Compound  Space group  Case  Method  Remark  Result
Fm-3m KCl (100)/P4/nmm PrSF (001), fit 2  -  -  ML-r²SCAN+rVV10 with HSE06 band edges  4f levels left out  valence band offset (KCl relative to PrSF) -1.47 eV
Ca2TiSiN4  I-42m, #121  -  ML-r2SCAN  -  formation enthalpy -1.40 eV per atom
monolayer MoSi2N4 on TiN(110)  -  -  ML-r²SCAN+rVV10 with HSE06 band edges  this method failed a lab check  n-type barrier height -0.09 eV
Sc2TiMn2  P4/mbm  (310) surface  ML-PBEsol  -  electron work function 3.48 eV
CsSbTe2 (110) surface  I41/amd, #141  -  ML-r²SCAN+rVV10  -  surface energy 0.20 J/m²
ordered CaYI0.5Cl0.5O6  P-31c, #163  -  ML-r2SCAN  -  optical dielectric constant calculated with r2SCAN 3.36
Yb3Ge5 on ZnS(001)  -  -  ML-r2SCAN  -  interface energy E_int -0.46 J/m²
SrTi2O5  Pnma, #62  -  ML-r2SCAN  -  compression modulus 110 GPa